| crystal | space group | system | theory | dissolution energy from the elemental solute [eV] |
|---|---|---|---|---|
| fcc germanium | - | isolated Ti impurity | ML-r²SCAN | 0.30 |
| Cr | Im-3m | dilute Hf solute | ML-r²SCAN | 1.44 |
| Zr | P63/mmc | dilute Ge solute | ML-r²SCAN | -1.07 |
| Ag | Fm-3m | dilute Pd solute | ML-r²SCAN | -0.22 |
| Mo | Pm-3n | dilute W solute | ML-r²SCAN | 0.07 |
| tellurium | C2/m, monoclinic | isolated Y impurity | ML-r2SCAN+rVV10 | -3.14 |
| magnesium metal | I4/mmm, tetragonal | isolated Ge impurity | ML-r²SCAN | -0.28 |
| ruthenium metal | P63/mmc, hexagonal | isolated Si impurity | ML-r²SCAN | -0.48 |
| face-centered cubic palladium | - | isolated Rh impurity | ML-r²SCAN | 0.22 |
| W | Im-3m | dilute Au solute | ML-r²SCAN | 2.01 |